Estimates, from a fitted model

Columns: ML-estimated highest zone-center phonon frequency [cm⁻¹]; ML-estimated average volume per atom [Å³]
manganese phosphide (MnP2) | 500, 13.3
BaSn(BO3)2 | 1300, 12.6
MgSeH2O5 | 2600, 10.6
TbB2Pt2C | 1200, 12.8
tantalum palladium oxide (Ta2Pd4O9) | 780, 11.8
sodium lithium vanadium oxide (Na0.156Li0.624VO2) | 700, 9.5
NaSbRuO5 | 800, 12.0
calcium titanium tin oxide (Ca3TiSn2O9) | 760, 11.9